Rough figures, taken from calculations and perturbed at random

Within approximate HSE06, a substitutional gallium impurity at the aluminum site neighboring a substitutional carbon impurity at the oxygen site in corundum (aluminum(III) oxide) is found to have a (2+/0) thermodynamic transition level below the conduction band edge of 4.95 eV.